| Compound | Symmetry | Functional | Refractive index at 589 nm |
|---|---|---|---|
| CrO8TlW2 | P-3m1 | ML-r2SCAN+U shifted to the HSE06 gap | 1.97 |
| C8H7KO2Se | P21/c | ML-r2SCAN+rVV10 shifted to the HSE06 gap | 1.88 |
| Cu2Ga4NpSe8U | Cmc21 | ML-r2SCAN+rVV10 shifted to the HSE06 gap | 3.20 |
| FGaO4W | P4/nmm | ML-r2SCAN shifted to the HSE06 gap | 1.91 |